Estimated by a model fitted to DFT

Q: What does surrogate r²SCAN+rVV10 give for YSi$_2$(001) [I4$_1$/amd] on VN(100) [Fm$\bar{3}$m]?
A: The interface separation energy is 1.79 J/m2.

Task: estimate the surrogate r²SCAN+rVV10 result for Fm-3m Pd(100) on Fm-3m KI(110) (remark: this method failed a lab check: work of separation).
Answer: interface separation energy 0.83 J/m2

Task: estimate the surrogate r²SCAN+rVV10 result for Mo(100) [Im$\bar{3}$m] on ScPdSb(100) [F$\bar{4}$3m] (remark: this method failed a lab check: work of separation).
Answer: interface separation energy 3.61 J/m2

Task: estimate the surrogate r²SCAN+rVV10 result for Cs$_2$PtC$_2$(11$\bar{2}$0) [P$\bar{3}$m1] on Te$_2$O$_5$(001) [P2$_1$].
Answer: interface separation energy 1.18 J/m2

Q: What does surrogate r²SCAN+rVV10 give for TeO$_2$(101) [P4$_1$2$_1$2] on ScAlO$_3$(110) [Pnma]?
A: The interface separation energy is 1.6 J/m2.

Task: estimate the surrogate r²SCAN+rVV10 result for TaNi$_2$(110) [I4/mmm] on RbYS$_2$(10$\bar{1}$4) [R$\bar{3}$m] (remark: this method failed a lab check: work of separation).
Answer: interface separation energy 1.29 J/m2

Task: estimate the surrogate r²SCAN+rVV10 result for RbLuO$_2$(0001) [R$\bar{3}$m] on Ba$_3$V$_2$O$_8$(0001) [R$\bar{3}$m].
Answer: interface separation energy 0.69 J/m2

Task: estimate the surrogate r²SCAN+rVV10 result for I-42d CdGeAs2(100) on P63/mmc LiO(0001).
Answer: interface separation energy 0.66 J/m2

Q: What does surrogate r²SCAN+rVV10 give for CoSi(100) [P2$_1$3] on SrNb$_4$O$_6$(001) [P4/mmm]?
A: The interface separation energy is 1.77 J/m2.

Q: What does surrogate r²SCAN+rVV10 give for Ag$_3$Sn(001) [Pmmn] on Ga$_2$O$_3$(100) [C2/m] (remark: this method failed a lab check: work of separation)?
A: The interface separation energy is 0.53 J/m2.

Q: What does surrogate r²SCAN+rVV10 give for Pt$_3$Te$_4$(0001) [R$\bar{3}$m] on Ag$_2$F(10$\bar{1}$0) [P$\bar{3}$m1]?
A: The interface separation energy is 0.81 J/m2.

Task: estimate the surrogate r²SCAN+rVV10 result for TiSi$_2$(010) [Fddd] on Ni(111) [Fm$\bar{3}$m].
Answer: interface separation energy 3.93 J/m2